Q: What does ML-hybrid DFT (HSE06) give for Cs2Ni3S4 [P3112]?
A: The electronic permittivity is 5.38.

Q: What does ML-DFT (r2SCAN) give for RTP (RbTiO(PO4))?
A: The static dielectric constant is 13.4.

Task: estimate the ML-DFT (r2SCAN) result for a neutral Fe vacancy (VFe) in Fe4Pd3 [C2/c, No. 15] (Fe-rich).
Answer: formation energy 1.25 eV

Task: estimate the ML-r²SCAN with hybrid band edges result for a Tm0.5Zn0.5O0.91N0.23/SiGe stack (remark: a learned potential made the glass; this method failed a lab check; 4f levels left out).
Answer: electron barrier 0.79 eV